Machine-learning estimates, not calculations

Within estimated r2SCAN+rVV10, a Pm-3m ThTe(100)/Fd-3m LuRh2(110) junction is found to have a work of separation of 4.8 J/m².

Within estimated r2SCAN+rVV10, a P6/mmm ScB2(11-20)/P6/mmm NdGa2(0001) junction is found to have a work of separation of 2.8 J/m².

a P4_2/mnm MoO2(001)/Fm-3m NdN(100) junction was studied in estimated r2SCAN+rVV10 (remark: this method failed a lab check: work of separation), where its work of separation equals 2.6 J/m².

Sn(100) on a NbB(111) substrate was studied in estimated r2SCAN+rVV10 (remark: this method has passed no lab check, and failed one on pairs that react), where its work of separation equals 2.4 J/m².

a P4/nmm LaOBr(001)/Pnma NdBO3(100) junction was studied in estimated r2SCAN+rVV10, where its work of separation equals 0.4 J/m².

Within estimated r2SCAN+rVV10, a Pnma NiSi(011)/Pnma Ca2GeO4(100) junction (remark: this method failed a lab check: work of separation) is found to have a work of separation of 1.4 J/m².

Within estimated r2SCAN+rVV10, Cmcm CrB(010) on Pmmn Cu3Al(021) is found to have a work of separation of 3.5 J/m².

Pm-3m PaIr3(111) on P63/mmc BN(0001) was studied in estimated r2SCAN+rVV10 (remark: this method failed a lab check: work of separation), where its work of separation equals 0.6 J/m².

an Im-3m Nb(110)/P6_3/mmc Ti3Al(10-10) junction was studied in estimated r2SCAN+rVV10, where its work of separation equals 4.1 J/m².

Within estimated r2SCAN+rVV10, Im-3m Ta(110) on Fm-3m YN(100) (remark: this method failed a lab check: work of separation) is found to have a work of separation of 2.4 J/m².

Fm-3m Cu(100) on R-3c LaAlO3(10-14) was studied in estimated r2SCAN+rVV10 (remark: this method failed a lab check: work of separation), where its work of separation equals 1.1 J/m².

Within estimated r2SCAN+rVV10, Pm-3m SrTl(100) on Pm-3m RbCaF3(100) (remark: this method failed a lab check: work of separation) is found to have a work of separation of 0.5 J/m².

a Fd-3m MgAl2O4(110)/Pm-3m CsAu(100) junction was studied in estimated r2SCAN+rVV10, where its work of separation equals 0.7 J/m².

a P4/mmm MnPt(101)/Pnma SrCaGe(001) junction was studied in estimated r2SCAN+rVV10 (remark: this method failed a lab check: work of separation), where its work of separation equals 1.8 J/m².

a P6_3/mmc MoTe2(0001)/R-3m NaRhO2(0001) junction was studied in estimated r2SCAN+rVV10, where its work of separation equals 0.6 J/m².

a Fm-3m Al(100)/P2_13 OsSi(110) junction was studied in estimated r2SCAN+rVV10 (remark: this method failed a lab check: work of separation), where its work of separation equals 3.3 J/m².

Within estimated r2SCAN+rVV10, an I4/mmm Ba2ZrS4(001)/P2_1/m Zn3Mo2O9(101) junction is found to have a work of separation of 0.7 J/m².

Within estimated r2SCAN+rVV10, Fd-3m LaMg2(110) on Fm-3m HfO2(111) (remark: this method failed a lab check: work of separation) is found to have a work of separation of 1.3 J/m².

Within estimated r2SCAN+rVV10, an I-4 ZnIn2Se4(100)/Pmc2_1 InGaN2(100) [wurtzite (11-20)] junction is found to have a work of separation of 0.6 J/m².

Within estimated r2SCAN+rVV10, an I4/mmm KrF2(101)/P-3m1 La2O2S(01-11) junction is found to have a work of separation of 1.3 J/m².

a Pm-3m RuAl(100)/Pbcn FeAl3Si2(100) junction was studied in estimated r2SCAN+rVV10, where its work of separation equals 5.7 J/m².

a Cmce BaSiN2(010)/Pcca BiGaO3(001) junction was studied in estimated r2SCAN+rVV10, where its work of separation equals 0.6 J/m².

Cu3Au(111) on a NbN(001) substrate was studied in estimated r2SCAN+rVV10 (remark: this method has passed no lab check, and failed one on pairs that react), where its work of separation equals 1.9 J/m².

a P4_2/mnm V8N(110)/P4/nmm TaMoN(001) junction was studied in estimated r2SCAN+rVV10, where its work of separation equals 3.8 J/m².